Estimates, from a fitted model

For each compound: ML-estimated enthalpy of formation [eV/atom]; ML-estimated shear modulus [gigapascals]
Pd4.1Ni8.9: -0.03 68
FGeN: -1.2 51
CCuEuGe2Ni2: -0.34 49.5
Cu8Ge4Se15Tl6: -0.34 16.8
Cr2GeO4: -2.1 70
CaMoO7Sb2: -2.1 24.1
Mo3Ni: -0.02 107
BaBi2Te4: -0.66 18.1